Rough figures, taken from calculations and perturbed at random

The C_Si-Si_C complex in 4H-SiC was studied in approximate HSE06, where its binding energy of the +1 complex equals 1.99 eV.
A complex of an Al atom occupying a Hf site and a C atom occupying an O site in Hf0.5Zr0.5O2 in hafnia's polar orthorhombic form, with Hf and Zr in alternate (001) planes was studied in approximate HSE06, where its energy of the +3/0 transition above the valence band top equals 3.31 eV.
Within approximate HSE06, F on the O site beside Ca at an Al site in α-Al2O3 is found to have a binding energy (positive if they attract) (Ca_Al(+1) + F_O(+1) → Ca_Al–F_O(+2)) of 0.5 eV.